At the ML-r2SCAN+rVV10 with HSE06 band edges level, the 1L PdSe2/Rh(111) interface (remark: this method failed a lab check) shows an n-type SBH of 1.0 eV.
According to ML-r2SCAN+rVV10 with HSE06 band edges, the 1L SnSe/Tl(0001) interface (remark: this method failed a lab check) has an n-type SBH of 0.5 eV.
According to ML-r2SCAN+rVV10 with HSE06 band edges, the 1L MoSi2N4/As(01-12) interface (remark: this method failed a lab check) has an n-type SBH of 0.8 eV.
According to ML-r2SCAN+rVV10 with HSE06 band edges, monolayer PbI2 on TiSe2 (remark: this method failed a lab check) has an n-type SBH of 1.3 eV.
At the ML-r2SCAN+rVV10 with HSE06 band edges level, the 1L phosphorene/IrO2(110) interface (remark: this method failed a lab check) shows an n-type SBH of 0.3 eV.
At the ML-r2SCAN+rVV10 with HSE06 band edges level, the 1L GaSe/ZrN(100) interface (remark: this method failed a lab check) shows an n-type SBH of 0.5 eV.
At the ML-r2SCAN+rVV10 with HSE06 band edges level, the 1L α-In2Se3 (tetrahedral In down)/Cu(111) interface (remark: this method failed a lab check) shows an n-type SBH of 0.3 eV.
According to ML-r2SCAN+rVV10 with HSE06 band edges, the 1L ZrS3/Os(10-10) interface (remark: this method failed a lab check) has an n-type SBH of 0.2 eV.
At the ML-r2SCAN+rVV10 with HSE06 band edges level, monolayer α-In2Se3 (octahedral In down) on TiN(100) (remark: this method failed a lab check) shows an n-type SBH of -0.6 eV.
At the ML-r2SCAN+rVV10 with HSE06 band edges level, the 1L HfSe2/NbS2 interface (remark: this method failed a lab check) shows an n-type SBH of 1.2 eV.
At the ML-r2SCAN+rVV10 with HSE06 band edges level, the 1L WSSe (S side down)/HfSiS interface (remark: this method failed a lab check) shows an n-type SBH of 0.8 eV.
At the ML-r2SCAN+rVV10 with HSE06 band edges level, monolayer ZrSe3 on NbSe2 (remark: this method failed a lab check) shows an n-type SBH of 1.0 eV.
According to ML-r2SCAN+rVV10 with HSE06 band edges, the 1L InSe/Ti3C2Cl2 interface (remark: this method failed a lab check) has an n-type SBH of 0.6 eV.
According to ML-r2SCAN+rVV10 with HSE06 band edges, monolayer α-In2Se3 (octahedral In down) on 1T-TaSe2 (remark: this method failed a lab check) has an n-type SBH of -0.1 eV.
At the ML-r2SCAN+rVV10 with HSE06 band edges level, the 1L antimonene/VTe2 interface (remark: this method failed a lab check) shows an n-type SBH of 1.2 eV.
According to ML-r2SCAN+rVV10 with HSE06 band edges, the 1L α-In2Se3 (octahedral In down)/W(111) interface (remark: this method failed a lab check) has an n-type SBH of -0.1 eV.